Surrogate-model predictions

Calculations on MgF2(100) (P4_2/mnm) with a ZnF2(100) (P4_2/mnm) overlayer with estimated r2SCAN+rVV10 yield a work of interfacial separation of 1.81 J m⁻².

With estimated r2SCAN+rVV10, we obtain for Im-3m Nb(110) on P-1 Mg2V2O7(001) (remark: this method failed a lab check: work of separation) a work of interfacial separation of 2.02 J m⁻².

With estimated r2SCAN+rVV10, we obtain for Pm-3m FeNi3(111) on P4/nmm ZrS(001) a work of interfacial separation of 1.91 J m⁻².

Calculations on TbHg(100) (Pm-3m) with a Mn2Au(103) (I4/mmm) overlayer with estimated r2SCAN+rVV10 yield a work of interfacial separation of 2.82 J m⁻².